a-Zn0.63P0.19Si0.18O1.47 by ML-r²SCAN with HSE06's shift (remark: a learned potential made the glass; this method failed a lab check) → predicted Tauc gap 4.0 eV
amorphous boron silicon lanthanum oxynitride (B0.42Si0.31La0.27O0.776N0.586) by ML-r²SCAN+rVV10 (remark: a learned potential made the glass) → modulus of elasticity in tension 85 GPa
Pnna BiNbO4 (010) on an I41/a CaMoO4 (001) substrate by ML-r²SCAN+rVV10 with HSE06 band edges → valence band offset ΔEv (positive if lower in CaMoO4) 1.9 eV
Mg3SeS2 (space group Immm), F on Se's site, in the growth that favours it most by ML-r²SCAN with HSE06 band edges (remark: further charges may be stable) → defect formation energy with EF halfway between the VBM and CBM 0.4 eV
Sc2BiS (scandium bismuth sulfide) (space group Pnma), (111) facet by an ML model of the study of adsorption in HSE06 (starting from r²SCAN's structures) → HSE06 adsorption energy of H -0.9 eV
Rh, single ruthenium impurity atom by ML-DFT (r2SCAN) → impurity solution energy relative to its pure element 0.1 eV
Cu2La2O2SeTe (space group P4mm), oxygen-site vacancy (V_O) by ML-hybrid DFT (HSE06) (remark: further charges may be stable) → (0/+) thermodynamic transition level above the valence band edge 1.5 eV
Li2S3SeSnSr (space group P1) by ML-r²SCAN+rVV10 → incompressibility 37 GPa
Rb2WF6 (rubidium tungsten fluoride) (space group C2/m), (110) facet, from the bulk band edges by ML-hybrid DFT (HSE06) → ionization energy 4.9 eV
GeS monolayer contacted by HfSiS by ML-r²SCAN+rVV10 → unrelaxed work of separation W_sep 0.3 J m⁻²
a-Hf0.62La0.16Nb0.14Ti0.08O1.99 by ML-r²SCAN with HSE06's shift (remark: a learned potential made the glass; this method failed a lab check) → predicted Tauc gap 4.4 eV
amorphous Hf79Zr21 oxynitride with 50% N by ML-r²SCAN+rVV10 (remark: a learned potential made the glass) → modulus of elasticity in tension 163 GPa